Rough figures, taken from calculations and perturbed at random

approximate DFT-HSE06 gives the silicon–oxygen complex (Si_Hf–O_i) in monoclinic HfO2 a pair binding energy (energy cost of separating the pair) for Si_Hf× + O_i•• -> (Si_Hf-O_i)•• of 0.84 eV.

approximate DFT-HSE06 gives the boron–nitrogen complex (B_C–N_C) in 3C-SiC [F-43m, cubic] a pair binding energy (energy cost of separating the pair) for neutral defects of 2 eV.

approximate DFT-HSE06 gives the silicon–hydrogen complex (Si_Al–H_i) in rhombohedral AlLaO3 (remark: Si_Al–H_i(+2) is lower with its parts further apart) a pair binding energy (energy cost of separating the pair) for E_F at midgap of -0.22 eV.

approximate DFT-HSE06 gives the aluminum–zinc complex (Al_Sn–Zn_Sn) in cassiterite (SnO2) a pair binding energy (energy cost of separating the pair) for Al_Sn′ + Zn_Sn′ -> (Al_Sn-Zn_Sn)′′ of 0.16 eV.

approximate DFT-HSE06 gives N on O's site next to N on O's site in cubic Y2O3 [Ia-3] a pair binding energy (energy cost of separating the pair) for neutral defects of 1.28 eV.

approximate DFT-HSE06 gives the carbon–vacancy complex (C_As–V_Ga) in cubic GaAs (remark: C_As–v_Ga can rearrange into a lower defect; v_Ga can rearrange into a lower defect) a pair binding energy (energy cost of separating the pair) for C_As′ + V_Ga′ -> (C_As-V_Ga)′′ of -0.47 eV.

approximate DFT-HSE06 predicts that the arsenic–carbon complex (As_Si–C_i) in Si-I has a pair binding energy (energy cost of separating the pair) for E_F at midgap of 0.51 eV.

approximate DFT-HSE06 gives the lanthanum–nitrogen complex (La_Zr–N_O) in zircon-type ZrSiO4 a pair binding energy (energy cost of separating the pair) for La_Zr′ + N_O• -> (La_Zr-N_O)× of 0.6 eV.

approximate DFT-HSE06 gives the magnesium–tin complex (Mg_Zn–Sn_In) in monoclinic ZnGaInO4 [P2/m, monoclinic] (ordered alloy phase) a pair binding energy (energy cost of separating the pair) for E_F at midgap of 0.51 eV.

approximate DFT-HSE06 predicts that the vacancy–vacancy complex (V_As–V_B) in c-BAs (remark: v_As–v_B can rearrange into a lower defect; v_As(+1) can rearrange into a lower defect) has a pair binding energy (energy cost of separating the pair) for V_As• + V_B′ -> (V_As-V_B)× of 2.48 eV.

approximate DFT-HSE06 predicts that the arsenic–arsenic complex (As_Ge–As_Ge) in alpha-Ge has a pair binding energy (energy cost of separating the pair) for As_Ge• + As_Ge• -> (As_Ge-As_Ge)•• of -0.48 eV.

approximate DFT-HSE06 gives the carbon–calcium complex (C_O–Ca_Zr) in baddeleyite (ZrO2) a pair binding energy (energy cost of separating the pair) for C_O• + Ca_Zr′′ -> (C_O-Ca_Zr)′ of 0.9 eV.

approximate DFT-HSE06 predicts that the lithium–magnesium complex (Li_Al–Mg_Al) in w-AlN has a pair binding energy (energy cost of separating the pair) for Li_Al× + Mg_Al× -> (Li_Al-Mg_Al)× of 0.51 eV.

approximate DFT-HSE06 gives the aluminum–magnesium complex (Al_Zr–Mg_Hf) in monoclinic ordered Hf0.5Zr0.5O2 [Pc, monoclinic] (ordered alloy phase) (remark: the host may rearrange around Al_Zr–Mg_Hf(0); Al_Zr–Mg_Hf can rearrange into a lower defect; the host may rearrange around Al_Zr(+1); the host may rearrange around Mg_Hf(+1); a lower state of Mg_Hf(+1) may be missing) a pair binding energy (energy cost of separating the pair) for Fermi level at the host's own trapped hole's level of 0.74 eV.

approximate DFT-HSE06 predicts that the fluorine–nitrogen complex (F_O–N_O) in zincite (ZnO) has a pair binding energy (energy cost of separating the pair) for E_F at midgap of 0.06 eV.

approximate DFT-HSE06 predicts that Hf on Si's site next to a vacancy of N in β-Si3N4 [P63/m] has a pair binding energy (energy cost of separating the pair) for Hf_Si′ + V_N′′ -> (Hf_Si-V_N)′′′ of 1.75 eV.

approximate DFT-HSE06 predicts that the aluminum–boron complex (Al_Ga–B_Ga) in wurtzite GaN has a pair binding energy (energy cost of separating the pair) for Al_Ga× + B_Ga• -> (Al_Ga-B_Ga)• of -0.22 eV.

approximate DFT-HSE06 gives the arsenic–vacancy complex (As_Ge–V_Ge) in rutile GeO2 [P42/mnm, tetragonal] (remark: As_Ge–v_Ge can rearrange into a lower defect; v_Ge(-4) may not be converged; v_Ge can rearrange into a lower defect) a pair binding energy (energy cost of separating the pair) for As_Ge• + V_Ge′′′′ -> (As_Ge-V_Ge)′′′ of 2.09 eV.

approximate DFT-HSE06 gives the yttrium–fluorine complex (Y_Ca–F_i) in alpha-CaF2 a pair binding energy (energy cost of separating the pair) for neutral defects of 7.61 eV.

approximate DFT-HSE06 gives the beryllium–vacancy complex (Be_Ga–V_Ga) in GaSb-I a pair binding energy (energy cost of separating the pair) for Be_Ga′ + V_Ga′′ -> (Be_Ga-V_Ga)′′′ of -0.73 eV.

approximate DFT-HSE06 gives the vacancy–vacancy complex (V_Si–V_Si) in zinc-blende Si0.5Ge0.5 [F-43m, cubic] (ordered alloy phase) (remark: v_Si–v_Si(0) can rearrange into a lower defect; v_Si–v_Si can rearrange into a lower defect) a pair binding energy (energy cost of separating the pair) for neutral defects of 0.6 eV.

approximate DFT-HSE06 predicts that a vacancy of Al next to a vacancy of As in zinc-blende AlAs [F-43m] (remark: v_Al can rearrange into a lower defect) has a pair binding energy (energy cost of separating the pair) for V_Al′′′ + V_As• -> (V_Al-V_As)′′ of 2.5 eV.

approximate DFT-HSE06 predicts that the niobium–phosphorus complex (Nb_W–P_Se) in 2H-WSe2 [P63/mmc, hexagonal] has a pair binding energy (energy cost of separating the pair) for E_F at midgap of -0.35 eV.

approximate DFT-HSE06 gives S on N's site next to a vacancy of N in BN [F-43m] (remark: S_N–v_N can rearrange into a lower defect; v_N can rearrange into a lower defect) a pair binding energy (energy cost of separating the pair) for S_N• + V_N× -> (S_N-V_N)• of 1.55 eV.

approximate DFT-HSE06 gives the germanium–lanthanum complex (Ge_Al–La_Al) in alpha-Al2O3 [R-3c, rhombohedral] (remark: some electrons of Ge_Al–La_Al(-3) may be the host's own; some electrons of Ge_Al(-3) may be the host's own) a pair binding energy (energy cost of separating the pair) for Ge_Al′′′ + La_Al× -> (Ge_Al-La_Al)′′′ of 0.72 eV.

approximate DFT-HSE06 predicts that the calcium–zirconium complex (Ca_Ga–Zr_Ga) in β-Ga2O3 has a pair binding energy (energy cost of separating the pair) for neutral defects of 3.96 eV.

approximate DFT-HSE06 gives the phosphorus–vacancy complex (P_Te–V_Te) in zinc-blende ZnTe (remark: the host may rearrange around P_Te–v_Te(-1); P_Te–v_Te can rearrange into a lower defect; v_Te can rearrange into a lower defect) a pair binding energy (energy cost of separating the pair) for P_Te′ + V_Te× -> (P_Te-V_Te)′ of 0.67 eV.

approximate DFT-HSE06 predicts that the aluminum–nitrogen complex (Al_Mg–N_O) in periclase (MgO) has a pair binding energy (energy cost of separating the pair) for Al_Mg• + N_O× -> (Al_Mg-N_O)• of 0.13 eV.